Y3Al (Cmcm), (010) surface by ML-r2SCAN meta-GGA → WF 3.04 eV
amorphous Zr49La26Hf25 oxide by ML-r2SCAN with HSE06's shift (remark: a learned potential made the glass; this method failed a lab check) → predicted optical band gap (Tauc) 5.24 eV
Ge44Te52Se4 glass by ML-r2SCAN meta-GGA (remark: a learned potential made the glass) → total dielectric constant (electronic + ionic) 30.1
Ag2CdSiSeS3 (Cm) by ML-r2SCAN meta-GGA → r2SCAN high-frequency relative permittivity 6.17
amorphous Hf0.8B0.2O1.9/GaN gate stack by ML-r2SCAN with hybrid band edges (remark: a learned potential made the glass; this method failed a lab check) → ΔE_c (Hf0.8B0.2O1.9 relative to GaN) 2.20 eV
R-3m Ge4As2Te7(0001)/R-3c Ga2O3(10-11) heterojunction by ML-r2SCAN+rVV10 with HSE06 band edges → valence band discontinuity ΔE_v (positive if higher in Ge4As2Te7) 3.82 eV
Ra3(PO4)2 (P21/c) by ML-r2SCAN meta-GGA → hole mass 9.8 m_0
Ba2Ca2Y3NbO11 (C2/m) by ML-HSE06 hybrid DFT → predicted energy gap 4.56 eV
Fm-3m BaS(100) grown on I4mm BaSrTi2O6(100) [perovskite (110)] by ML-r2SCAN+rVV10 (remark: this method failed a lab check) → ideal work of separation (W_sep) 0.67 J m-2
BaSn0.5Ti0.5O3–BaHf0.75Sn0.25O3 heterointerface, coherently strained to (001)-oriented CaHf0.75Ti0.25O3 by an ML model of a dielectric-dependent hybrid + spin-orbit coupling (remark: this method failed a lab check) → valence band discontinuity ΔE_v (positive if higher in BaSn0.5Ti0.5O3) 0.13 eV
strontium magnesium hydride (Sr2MgH6) (P-3m1), (01-11) surface, from the bulk band edges by ML-r2SCAN meta-GGA → ionization potential (IP) 5.03 eV
Zn/GaN(10-10) stack by ML-r2SCAN meta-GGA → interfacial energy σ 1.23 J m-2
Al0.5Ga0.5As0.625P0.375–AlAs heterointerface, coherently strained to (001)-oriented GaAs by ML-HSE06 + spin-orbit coupling (remark: this method failed a lab check) → conduction band discontinuity ΔE_c (positive if higher in AlAs) -0.09 eV
Y-In-Ag-Sn compound Y2InAg2Sn (C222) by ML-r2SCAN meta-GGA → ρ(300 K) 34.8 μΩ·cm
potassium thioarsenite(1 0 0) surface (P213), from the bulk band edges by ML-r2SCAN+rVV10 → ionization potential (IP) 4.16 eV
lithium strontium neptunium oxide (LiSrNpO5) (R32) by ML-r2SCAN meta-GGA → hole mass 3.10 m_0
silver barium fluoride (Ag2Ba2F7) (C2/m) by ML-r2SCAN meta-GGA → E_f -2.76 eV atom⁻¹
monolayer MoTe2 contacted by Ta2Se by ML-r2SCAN+rVV10 → unrelaxed work of adhesion 0.34 J m-2
Pt3Sn(111) on a Sr-terminated SrZrO3(101) substrate by ML-r2SCAN+rVV10 with HSE06 band edges → φ_Bn 2.29 eV
Cmcm TiSi2(001) contact on Pa-3 MgTe2(110) by ML-r2SCAN+rVV10 with HSE06 band edges (remark: this method failed a lab check) → φ_Bn 0.86 eV
In0.6875Al0.1875Ga0.125As–ZnSe0.8125Te0.1875 heterointerface, coherently strained to (110)-oriented GaAs by ML-HSE06 + spin-orbit coupling (remark: this method failed a lab check) → valence band discontinuity ΔE_v (positive if higher in In0.6875Al0.1875Ga0.125As) 0.78 eV
YPd3/Ga2AsSb(110) stack by ML-r2SCAN with HSE06 band edges (remark: this method failed a lab check) → φ_Bn 0.16 eV
barium fluorogermanate (R-3m), Cr(Ge), in the growth that favours it most by ML-r2SCAN with HSE06 band edges (remark: further charges may be stable) → E_form (E_F at midgap) -0.50 eV
Ti(0001) on a Ca-terminated CaSnO3(010) substrate by ML-r2SCAN+rVV10 with HSE06 band edges → φ_Bn -0.02 eV
yttrium niobium nickel arsenide (Y9NbNi2As9) (Pm-3m) by ML-r2SCAN+rVV10 → compression modulus 95 GPa
Sr2Ca4Y3Sn3N9 (P63/mmc) by ML-r2SCAN meta-GGA → E_f -1.14 eV atom⁻¹
Nb3Ru4Ga (R-3m), (01-18) surface by ML-r2SCAN meta-GGA → surface energy per unit area 2.12 J m-2
Ba2Au6ZnAl (R-3m), neutral Ba vacancy, Ba-rich by ML-r2SCAN meta-GGA → ΔE_f 3.23 eV
orthorhombic MoRuP(1 0 0) surface by ML-r2SCAN meta-GGA → WF 4.56 eV
hafnium niobium arsenide (HfNbAs) (Pnma), (0 0 1) surface by ML-r2SCAN meta-GGA → surface energy per unit area 1.96 J m-2
C8H2I3NO4Pb (P31), N(C) by ML-r2SCAN with HSE06 band edges (remark: further charges may be stable) → (+1/0) charge transition level above the VBM 0.88 eV
CuGa3Si2Se2 (P-4m2), Zn(Cu), in the growth that favours it most by ML-r2SCAN with HSE06 band edges (remark: further charges may be stable) → E_form (E_F at midgap) 0.43 eV